Estimates from a network trained on simulations for known or invented materials (not calculations):

| Compound | Space group | Method | Predicted band gap [eV] |
|---|---|---|---|
| K2Mn(SeO4)2·6H2O | P2_1/c | ML-HSE06 hybrid DFT | 4.24 |
| ZrCo3Ge4Pt4 | F-43m | ML-HSEsol | 0.00 |
| Yb2Te4SO14 | P2_1 | ML-HSE06 hybrid DFT | 3.94 |
| BaSbS2F | P4/nmm | ML-HSE06 hybrid DFT | 0.42 |
| AlPtMoB6 | P6_3/mmc | ML-HSE06 hybrid DFT | 0.00 |
| Y6CoTe5 | P-3m1 | ML-HSE06 hybrid DFT | 0.00 |
| KNa3Au2P2 | Pm | ML-DD-r2SCANH with spin-orbit coupling | 1.08 |
| RbNbCPO6 | P-1 | ML-HSE06 hybrid DFT | 2.60 |
| Sc2MgCS2 | P-3m1 | ML-HSE06 hybrid DFT | 0.81 |
| Li2LaTe3 | P-1 | ML-HSE06 hybrid DFT | 1.35 |
| Y3HO3ClF | P-3m1 | ML-HSE06 hybrid DFT | 4.91 |
| RbMn5Br12 | C2/m | ML-HSE06 hybrid DFT | 0.00 |
| Mg6Zn6FeO13 | I4/mcm | ML-GW (G0W0 from r2SCAN) | 1.73 |
| LaInAs2 | P4/mmm | ML-HSE06 hybrid DFT | 0.00 |
| KGaSb | Immm | ML-HSE06 hybrid DFT | 0.00 |
| ScSn2Bi3 | P3m1 | ML-HSE06 hybrid DFT | 0.00 |
| MoRhWSb | F-43m | ML-HSE06 hybrid DFT | 0.00 |
| AcMoO4 | P21/c | ML-HSE06 hybrid DFT | 1.71 |
| Mg2InN | Fm-3m | ML-HSE06 hybrid DFT | 0.00 |
| TiBi4O10 | C2/m | ML-HSE06 hybrid DFT | 1.85 |
| TiInS | Pnma | ML-G0W0 with spin-orbit coupling | 0.35 |
| Au2MnAsSe4 | I-4 | ML-HSE06 hybrid DFT | 0.00 |
| Sr3Fe4O9 | P-1 | ML-HSE06+D3 | 3.67 |
| InMoO3 | C2/c | ML-HSE06 hybrid DFT | 1.34 |
| BeAlGaTe4 | Pc | ML-HSE06 with spin-orbit coupling | 1.51 |
| Mg2GaSbO6 | R3 | ML-DD-RSH-CAM with spin-orbit coupling | 6.27 |
| Al3Si2Te9Ir | P-31m | ML-GW (G0W0 from r2SCAN) | 1.86 |
| ZnPt17Te36 | P2/m | ML-HSE06+D3 | 0.00 |
| BaC2O5 | Pbam | ML-HSE06 hybrid DFT | 6.34 |
| Na4CaZn3F12 | R-3m | ML-HSE06 hybrid DFT | 6.75 |
| Cs2VZnSi2S2 | Pnma | ML-HSE06 hybrid DFT | 1.32 |
| ScCr3Te6 | P-31c | ML-HSE06 hybrid DFT | 0.00 |